Estimated by a model fitted to DFT

wurtzite GaN (space group P63mc), interstitial Ga next to interstitial Li
functional: ML-predicted HSE06
remark: shallow levels aren't counted
transition level above valence band (+4/+2): 1.54 eV

cassiterite (SnO$_{2}$), nearest-neighbor Ga$_{\mathrm{Sn}}$–S$_{\mathrm{O}}$ pair
functional: ML-estimated HSE06
remark: shallow levels aren't counted
transition level above valence band (+5/+3): 0.96 eV

zinc-blende GaP, nearest-neighbor In$_{\mathrm{Ga}}$–Cl$_{\mathrm{i}}$ pair
functional: estimated HSE06
remark: shallow levels aren't counted
transition level above valence band (+1/0): 1.06 eV

monoclinic HfO$_{2}$, nearest-neighbor Na$_{\mathrm{i}}$–O$_{\mathrm{i}}$ pair
functional: surrogate HSE06
binding energy (positive if they attract) (Na_i(+1) + O_i(-2) → Na_i–O_i(-1)): 0.95 eV

c-Si, interstitial chlorine atom next to an interstitial vanadium atom
functional: ML-estimated HSE06
binding energy (positive if they attract) (Cl_i(+1) + vanadium_i(+1) → Cl_i–vanadium_i(+2)): 0.53 eV

4H-SiC, nearest-neighbor H$_{\mathrm{i}}$–Li$_{\mathrm{i}}$ pair
functional: surrogate HSE06
binding energy (positive if they attract) (H_i(-1) + Li_i(+1) → H_i–Li_i(0)): 1.2 eV

h-BN (space group P6$_{3}$/mmc, No. 194), nearest-neighbor B$_{\mathrm{N}}$–Ga$_{\mathrm{N}}$ pair
functional: ML-HSE06
binding energy (positive if they attract) (B_N(0) + Ga_N(+1) → B_N–Ga_N(+1)): 2.21 eV

β-Si$_{3}$N$_{4}$ (space group P6$_{3}$/m, No. 176), nearest-neighbor Fe$_{\mathrm{Si}}$–Ge$_{\mathrm{Si}}$ pair
functional: ML-estimated HSE06
remark: shallow levels aren't counted
transition level above valence band (-1/-2): 3.96 eV

alpha-Al2O3 (space group R-3c), Fe on Al's site next to a vacancy of Al
functional: ML-estimated HSE06
binding energy (positive if they attract) (between neutral defects): 1.02 eV

tetragonal TiSrO$_{3}$ (space group I4/mcm, No. 140), nearest-neighbor Ga$_{\mathrm{Sr}}$–Vac$_{\mathrm{Sr}}$ pair
functional: estimated HSE06
remark: shallow levels aren't counted
transition level above valence band (+1/-1): 0.64 eV

CaF$_{2}$ (space group Fm$\bar{3}$m, No. 225), diffusion of calcium-site copper via calcium vacancies, fluorite-type, 2- charge state
functional: ML-predicted HSE06
migration barrier: 1.74 eV

ZB GaAs, nearest-neighbor Se$_{\mathrm{As}}$–Fe$_{\mathrm{i}}$ pair
functional: estimated HSE06
binding energy (positive if they attract) (Se_As(+1) + Fe_i(0) → Se_As–Fe_i(+1)): 0.05 eV

AlAs (space group F$\bar{4}$3m, No. 216), interstitial lanthanum diffusion, zinc-blende, 3+ charge state
functional: ML-estimated r2SCAN
migration barrier: 1.49 eV

2H-WSe2 (space group P63/mmc), As on Se's site next to Fe on W's site
functional: ML-predicted HSE06
remark: shallow levels aren't counted
transition level above valence band (+1/0): 0 eV

ZrO$_{2}$ (space group P4$_{2}$/nmc, No. 137), interstitial nickel diffusion, tetragonal, 1+ charge state
functional: ML-estimated r2SCAN
migration barrier: 1.78 eV

zinc-blende InP, nearest-neighbor Vac$_{\mathrm{In}}$–Cr$_{\mathrm{i}}$ pair
functional: surrogate HSE06
binding energy (positive if they attract) (v_In(-2) + Cr_i(+1) → v_In–Cr_i(-1)): 2.5 eV

C (space group Fd$\bar{3}$m, No. 227), nearest-neighbor Re$_{\mathrm{C}}$–Y$_{\mathrm{C}}$ pair
functional: ML-estimated HSE06
binding energy (positive if they attract) (Re_C(+1) + Y_C(0) → Re_C–Y_C(+1)): 4.25 eV

In$_{2}$O$_{3}$ (space group Ia$\bar{3}$, No. 206), diffusion of indium-site tungsten via indium vacancies, bixbyite, 2- charge state
functional: surrogate HSE06
migration barrier: 2.98 eV

zinc-blende ZnSe (space group F-43m), Sc on Zn's site next to interstitial F
functional: ML-estimated HSE06
binding energy (positive if they attract) (between neutral defects): 2.85 eV

ZnO (space group P6$_{3}$mc, No. 186), interstitial vanadium diffusion, wurtzite, 1+ charge state
functional: surrogate r2SCAN
migration barrier: 1.03 eV

GaSb (space group F-43m), Ge migration by the interstitial mechanism, zinc-blende, charge 0
functional: ML-predicted r2SCAN
migration barrier: 0.63 eV

zinc-blende Si$_{0.5}$Ge$_{0.5}$ (space group F$\bar{4}$3m, No. 216), nearest-neighbor Al$_{\mathrm{Si}}$–P$_{\mathrm{Si}}$ pair, ordered alloy structure
functional: ML-HSE06
binding energy (positive if they attract) (Al_Si(-1) + P_Si(+1) → Al_Si–P_Si(0)): 0.31 eV

α-quartz SiO$_{2}$ (space group P3$_{2}$21, No. 154), nearest-neighbor Sb$_{\mathrm{Si}}$–Vac$_{\mathrm{O}}$ pair
functional: ML-predicted HSE06
remark: shallow levels aren't counted
transition level above valence band (+3/+2): 0.48 eV

2H-WS$_{2}$, nearest-neighbor Li$_{\mathrm{W}}$–Mn$_{\mathrm{W}}$ pair
functional: ML-HSE06
binding energy (positive if they attract) (Fermi level at the valence band's top): 0.75 eV

wurtzite AlN (space group P6$_{3}$mc, No. 186), nearest-neighbor Ga$_{\mathrm{Al}}$–Mn$_{\mathrm{i}}$ pair
functional: ML-estimated HSE06
remark: shallow levels aren't counted
transition level below conduction band (+1/0): 2.35 eV

rutile GeO2 (space group P42/mnm), interstitial Fe next to interstitial H
functional: estimated HSE06
binding energy (positive if they attract) (Fe_i(+2) + H_i(+1) → Fe_i–H_i(+3)): -0.41 eV

beta-Ga$_{2}$O$_{3}$ (space group C2/m, No. 12), nearest-neighbor C$_{\mathrm{O}}$–Mo$_{\mathrm{Ga}}$ pair
functional: ML-predicted HSE06
binding energy (positive if they attract) (C_O(+2) + Mo_Ga(+1) → C_O–Mo_Ga(+3)): -0.03 eV

ZnGaInO$_{4}$ (space group P2/m, No. 10), nearest-neighbor Mg$_{\mathrm{In}}$–Ti$_{\mathrm{Zn}}$ pair, ordered alloy structure
functional: surrogate HSE06
binding energy (positive if they attract) (between neutral defects): 3.17 eV

diamond-cubic Ge (space group Fd-3m), interstitial C next to interstitial F
functional: ML-HSE06
binding energy (positive if they attract) (C_i(+1) + F_i(-1) → C_i–F_i(0)): 1.26 eV

sinoite (Si$_{2}$N$_{2}$O), nearest-neighbor Ge$_{\mathrm{Si}}$–Y$_{\mathrm{Si}}$ pair
functional: ML-HSE06
remark: shallow levels aren't counted
transition level above valence band (-1/-3): 5.74 eV

Cu2O (space group Pn-3m), Cl on O's site next to N on O's site
functional: ML-predicted HSE06
remark: shallow levels aren't counted
transition level above valence band (+1/0): 0.26 eV

2H-MoS$_{2}$ (space group P6$_{3}$/mmc, No. 194), nearest-neighbor C$_{\mathrm{Mo}}$–Si$_{\mathrm{S}}$ pair
functional: surrogate HSE06
binding energy (positive if they attract) (C_Mo(0) + Si_S(0) → C_Mo–Si_S(0)): 1.69 eV